In place of calculations or measurements, all entries below give a machine-learned model's estimate of what the named method would yield. Some random noise has been added.

Modelling substitutional Sn on the Si site placed at the LaGa2-on-Si(110) interface (remark: an idealized interface) with ML-estimated r2SCAN, one finds that the dopant segregation energy is -0.9 eV.
When the MoAl5/Si(111) heterointerface hosting an extra Co atom between lattice sites (remark: an idealized interface) is treated with ML-estimated r2SCAN, the segregation energy (negative when the best interface site is more stable than a site inside the semiconductor) is -2.22 eV.
With ML-estimated r2SCAN, the bulk-to-interface segregation energy for one N atom in an interstitial position at the Si(001) face beneath a layer of amorphous TiO2 (remark: an idealized interface; a learned potential made the glass) is about -1.25 eV.
For the binding energy (drop in energy from two distant neutral defects to one neutral pair) of Nb on the Ge sublattice next to the Zn_i defect in SiGe, ordered as zinc blende (the real alloy is random), ML-estimated HSE06 yields about 1.4 eV.
Here the pairwise binding energy for P at a site normally held by Sb and N at a site normally held by Sb in adjacent positions in the zinc-blende GaSb lattice (remark: all defects neutral) is given by ML-estimated HSE06 as 0.1 eV.
The table lists the ML-estimated r2SCAN+rVV10 relaxed work of adhesion for a film of TiN(001) on LaPO4(010) (monazite structure) with an amount of F equivalent to 1/4 ML at the interface (remark: this method failed a lab check: a work of adhesion's change between two substrates) as about 1.0 J/m².
For the segregation energy per atom (most stable interface position minus a position inside the semiconductor) for Se on the Ge sublattice where ZrSi meets Ge(111) (remark: an idealized interface), the ML-estimated r2SCAN value is -3.5 eV.
Evaluating the association energy (energy released on pairing, with all species neutral) for Al on the Sn sublattice and one Mo atom in an interstitial position in adjacent positions in the rutile SnO2 lattice with ML-estimated HSE06 gives 4.19 eV.
What does ML-estimated HSE06 give for the capture energy (drop in energy on adding one neutral interstitial to the neutral cluster) of the Nb_i defect added to a vacancy with four Zn on neighbouring lattice sites in Si? 2.1 eV.
